Estimates for ideal, clean interfaces

Q: What does ML-estimated r2SCAN+rVV10 give for the Re(0001)–WO₃(1̄01) (monoclinic tungsten trioxide type) interface (remark: this method failed a lab check: a work of adhesion's change between two substrates)?
A: The work of separation W_sep is 1.01 J/m2.